Machine-learning estimates, not calculations

A defect pair of a Sc substitutional on Si and a K substitutional on Si (ScSi–KSi) in 4H-SiC was studied in ML-HSE06 (remark: shallow levels aren't counted), where its transition level ε(−3/−2) measured from the VBM equals 2.16 eV.

F on N's site next to interstitial Cu in wurtzite GaN [P63mc] was studied in ML-estimated HSE06 (remark: shallow levels aren't counted), where its transition level ε(−1/+1) measured from the VBM equals 3.17 eV.

Within ML-HSE06, a defect pair of the C interstitial and a S substitutional on F (C_i–S_F) in fluorite CaF2 (remark: shallow levels aren't counted) is found to have a transition level ε(−2/−1) measured from the VBM of 7.31 eV.

P on Si's site next to interstitial Cr in diamond cubic Si [Fd-3m] was studied in ML-predicted HSE06 (remark: shallow levels aren't counted), where its transition level ε(+1/+2) measured from the VBM equals 0.57 eV.

Within estimated HSE06, a defect pair of the Co interstitial and a F substitutional on O (Co_i–F_O) in alpha-Al2O3 [R-3c] (remark: shallow levels aren't counted) is found to have a transition level ε(+1/+2) measured from the VBM of 6.07 eV.

A defect pair of a Re substitutional on Si and a N substitutional on O (ReSi–NO) in α-quartz SiO2 was studied in ML-predicted HSE06 (remark: shallow levels aren't counted), where its transition level ε(−2/−1) measured from the VBM equals 7.52 eV.

Within ML-predicted HSE06, a defect pair of a Zn substitutional on Mo and a Sn substitutional on Mo (ZnMo–SnMo) in 2H-MoS2 (remark: shallow levels aren't counted) is found to have an acceptor ionization energy (−1/0) of 0.07 eV.

Cl on N's site next to interstitial H in wurtzite AlN [P63mc] was studied in ML-estimated HSE06 (remark: shallow levels aren't counted), where its transition level ε(+1/+3) measured from the VBM equals 1.94 eV.

Within ML-predicted HSE06, a defect pair of a Mo substitutional on Hf and a C substitutional on O (MoHf–CO) in monoclinic HfO2 (remark: shallow levels aren't counted) is found to have an acceptor ionization energy (−1/0) of 3.59 eV.

A defect pair of a Nb substitutional on Ga and a Mg substitutional on Ga (NbGa–MgGa) in cubic GaP was studied in ML-HSE06 (remark: shallow levels aren't counted), where its transition level ε(0/+1) measured from the VBM equals 0.89 eV.

A defect pair of the Be interstitial and an As substitutional on Hf (Be_i–As_Hf) in zircon-type HfSiO4 was studied in ML-estimated HSE06 (remark: shallow levels aren't counted), where its transition level ε(−1/+1) measured from the VBM equals 4.77 eV.

A defect pair of a Zn substitutional on La and a Sn substitutional on La (ZnLa–SnLa) in hexagonal La2O3 [P-3m1] was studied in ML-HSE06 (remark: shallow levels aren't counted), where its transition level ε(+2/+3) measured from the VBM equals 0.08 eV.

A defect pair of interstitial O and a Zn substitutional on Sc (O_i–Zn_Sc) in C-type Sc2O3 was studied in estimated HSE06 (remark: shallow levels aren't counted), where its transition level ε(−3/−1) measured from the VBM equals 2.64 eV.

A defect pair of a W substitutional on Ga and a N substitutional on O (WGa–NO) in β-Ga2O3 [C2/m] was studied in surrogate HSE06 (remark: shallow levels aren't counted), where its transition level ε(+2/+4) measured from the VBM equals 0.54 eV.

P on Si's site next to Pd on Si's site in zinc-blende SiGe [F-43m] (an ordered alloy) was studied in ML-predicted HSE06 (remark: shallow levels aren't counted), where its transition level ε(0/+1) measured from the VBM equals 0.27 eV.

A defect pair of the Cu interstitial and a Ti substitutional on Hf (Cu_i–Ti_Hf) in ordered Hf0.5Zr0.5O2 [Pc] (ordered mixed crystal) was studied in ML-HSE06 (remark: shallow levels aren't counted), where its acceptor ionization energy (−1/0) equals 4.87 eV.

A defect pair of a Si substitutional on B and a C substitutional on B (SiB–CB) in h-BN was studied in estimated HSE06 (remark: shallow levels aren't counted), where its transition level ε(+1/+2) measured from the VBM equals 2.24 eV.

A defect pair of the Be interstitial and a Zr substitutional on Si (Be_i–Zr_Si) in beta-Si3N4 was studied in ML-estimated HSE06 (remark: shallow levels aren't counted), where its transition level ε(−2/−1) measured from the VBM equals 4.93 eV.

Within ML-predicted HSE06, a defect pair of the vanadium interstitial and a Ga-on-As antisite defect in zinc blende GaAs (remark: shallow levels aren't counted) is found to have a transition level ε(0/+1) measured from the VBM of 0.37 eV.